Estimated by a model fitted to DFT

4H-SiC, Te$_{\mathrm{C}}$-O$_{\mathrm{C}}$ associate by surrogate HSE06 (remark: shallow levels aren't counted) -> (2+/0) transition level above the valence band 2.45 eV
hafnon (HfSiO$_4$), W$_{\mathrm{Hf}}$-Te$_{\mathrm{O}}$ associate by surrogate HSE06 (remark: shallow levels aren't counted) -> (-/2-) double acceptor level above the valence band 5.95 eV
Si, Cr$_{\mathrm{i}}$-Cr$_{\mathrm{Si}}$ associate by ML-HSE06 (remark: shallow levels aren't counted) -> (+/0) donor level above the valence band 1.09 eV
HfO2 (Pca21), Fe on Hf's site next to Mo on Hf's site by surrogate HSE06 (remark: shallow levels aren't counted) -> (0/-) acceptor level above the valence band 3.33 eV
α-quartz SiO$_2$, V$_{\mathrm{O}}$-Sc$_{\mathrm{Si}}$ associate by ML-HSE06 (remark: shallow levels aren't counted) -> (+/-) transition level above the valence band 4.2 eV
beta-Si$_3$N$_4$, Sn$_{\mathrm{Si}}$-In$_{\mathrm{Si}}$ associate by ML-predicted HSE06 (remark: shallow levels aren't counted) -> (-/3-) transition level above the valence band 4.6 eV
zinc-blende SiGe (F$\bar{4}$3m, cubic), N$_{\mathrm{i}}$-Mg$_{\mathrm{Ge}}$ associate, alloy in an ordered configuration by surrogate HSE06 (remark: shallow levels aren't counted) -> (0/-) acceptor level above the valence band 0.33 eV
monoclinic ZrO$_2$ (P2$_1$/c, monoclinic), Si$_{\mathrm{O}}$-Hf$_{\mathrm{Zr}}$ associate by ML-estimated HSE06 (remark: shallow levels aren't counted) -> (2+/0) transition level above the valence band 2.93 eV
GaN, Be$_{\mathrm{i}}$-Ti$_{\mathrm{Ga}}$ associate by ML-estimated HSE06 (remark: shallow levels aren't counted) -> (2+/+) double donor level above the valence band 2.88 eV
corundum (Al$_2$O$_3$), Ca$_{\mathrm{Al}}$-Ba$_{\mathrm{Al}}$ associate by ML-predicted HSE06 (remark: shallow levels aren't counted) -> (2+/+) double donor level above the valence band 0.57 eV
rhombohedral LaAlO3 (R-3c), Mg on Al's site next to Zr on La's site by ML-estimated HSE06 (remark: shallow levels aren't counted) -> (0/-) acceptor level above the valence band 4.89 eV
bixbyite In2O3 (Ia-3), Ga on O's site next to interstitial H by surrogate HSE06 (remark: shallow levels aren't counted) -> (4+/2+) transition level above the valence band 1.48 eV
rutile TiO2 (P42/mnm), F on O's site next to K on Ti's site by ML-predicted HSE06 (remark: shallow levels aren't counted) -> (+/0) donor level above the valence band 0.6 eV
monoclinic HfZrO$_4$ (Pc, monoclinic), S$_{\mathrm{O}}$-Al$_{\mathrm{Hf}}$ associate, alloy in an ordered configuration by ML-predicted HSE06 (remark: shallow levels aren't counted) -> (7+/5+) transition level above the valence band 0.83 eV
molybdenite (MoS$_2$) (P6$_3$/mmc, hexagonal), V$_{\mathrm{Mo}}$-Sb$_{\mathrm{Mo}}$ associate by ML-estimated HSE06 (remark: shallow levels aren't counted) -> (2-/3-) triple acceptor level above the valence band 1.2 eV
hexagonal GeO$_2$, Li$_{\mathrm{i}}$-K$_{\mathrm{i}}$ associate by surrogate HSE06 (remark: shallow levels aren't counted) -> (2+/0) transition level above the valence band 3.85 eV
MgO (Fm-3m), Nb on Mg's site next to interstitial Li by ML-estimated HSE06 (remark: shallow levels aren't counted) -> (+/0) donor level above the valence band 6.15 eV